According to ML-r2SCAN meta-GGA, silicon aluminum tungsten scandium oxynitride glass (Al/(Si+Al+W+Sc) = 0.23, W/(Si+Al+W+Sc) = 0.1, Sc/(Si+Al+W+Sc) = 0.04, N/(N+O) = 0.06) (remark: a learned potential made the glass) has an estimated gap with tail states of 3.22 eV.
According to ML-r2SCAN meta-GGA, silicon yttrium aluminum titanium oxynitride glass (Y/(Si+Y+Al+Ti) = 0.38, Al/(Si+Y+Al+Ti) = 0.11, Ti/(Si+Y+Al+Ti) = 0.07, N/(N+O) = 0.16) (remark: a learned potential made the glass) has an estimated gap with tail states of 2.87 eV.